In place of calculations or measurements, all entries below give a machine-learned model's estimate of what the named method would yield. Some random noise has been added.

As for Si at a site normally held by S paired with Ta substituting for Zn at nearest-neighbour distance in zinc-blende ZnS (remark: all defects neutral), the pair binding energy with ML-HSE06 comes out at 4.16 eV.
ML-HSE06 puts the pairwise binding energy for the B-on-Ge substitution and W at an interstitial site in adjacent positions in the SiGe (F-43m) lattice (remark: all defects neutral) at 1.0 eV.
For reference, the ML-HSE06 binding energy (neutral pair relative to its separate neutral parts, positive if bound) for an interstitial Pd atom as a nearest neighbour of one C atom in an interstitial position in HfO2 (P21/c) is about 2.57 eV.
We report the ML-r2SCAN+rVV10 impurity-modified work of separation for Tl(0001) on Ti-ended 211 MAX-type Ti2AlN(0001) with an amount of C equivalent to 0.89 ML where the two meet (remark: this method has passed no lab check, and failed one on pairs that react) as 1.5 J/m².
Question: For an extra Ru atom between lattice sites located at the Si(110)/Lu boundary (remark: an idealized interface), what is the segregation energy (negative when the best interface site is more stable than a site inside the semiconductor) in ML-r2SCAN? Answer: -3.42 eV.
